{"formula": "BaMn3TePtO8", "sg": "R-3m, #166", "xc": "ML-r²SCAN+rVV10", "CBM effective mass [m₀]": 1.33}
{"formula": "ScTi2Mg", "sg": "P42/n", "case": "(100) surface", "xc": "ML-GGA-PBEsol", "WF [eV]": 3.46}
{"formula": "Y2BiScO6", "sg": "R-3", "xc": "ML-PBEsol+U", "remark": "without LO-TO splitting", "highest optical phonon frequency at Γ [1/cm]": 613}
{"formula": "(1 3 0) Ca2CdSb2 surface", "sg": "Cmc2_1, #36", "xc": "ML-RPBE", "RPBE ΔE_ads(*O) [eV]": -0.23}
{"formula": "(1 1 4) Fe8Ir surface", "sg": "I4/mmm, #139", "xc": "ML-r²SCAN", "WF [eV]": 4.52}
{"formula": "Fe4Si3Tc4Pd3Au6", "sg": "I4/mcm", "case": "(111) surface", "xc": "ML-r²SCAN", "WF [eV]": 4.76}
{"formula": "A15 W", "case": "dilute limit of Nb doping", "xc": "ML-r²SCAN", "enthalpy of solution from the pure element [eV]": 0.05}
{"formula": "Ag3PSe4", "sg": "I-42m, #121", "xc": "ML-r²SCAN+rVV10 and HSE06", "static k value": 10.8}
{"formula": "fcc Cu", "case": "dilute limit of Zn doping", "xc": "ML-r²SCAN", "enthalpy of solution from the pure element [eV]": -0.26}
{"formula": "LiNdO2", "sg": "Cc, #9", "xc": "ML-r²SCAN", "electronic part of the relative permittivity (εel)": 4.05}
{"formula": "BiZnVO5", "sg": "P2_1/c, #14", "case": "evaluated at temperature T = 300 K", "xc": "ML-r²SCAN+U", "κL (isotopically pure) [W/m·K]": 1.83}
{"formula": "Ca2Al7Ge", "sg": "P4/mmm, #123", "xc": "ML-r²SCAN", "estimated electronic band gap [eV]": 0.00}
{"formula": "Cs(111) (Im-3m)/P(010) (Cmce) stack", "xc": "ML-r²SCAN+rVV10", "remark": "this method failed a lab check", "work of separation [J m⁻²]": 0.71}
{"formula": "(1 0 3) Ag2Zn9Al surface", "sg": "P4/mmm, #123", "xc": "ML-r²SCAN", "specific surface energy [J m⁻²]": 0.77}
{"formula": "(4 1 1) VW4Ge3 surface", "sg": "I4/mcm, #140", "xc": "ML-r²SCAN", "WF [eV]": 4.42}
{"formula": "(0001) Pt2TcO6 surface", "sg": "P-31m, #162", "xc": "ML-r²SCAN", "ionization energy [eV]": 6.18}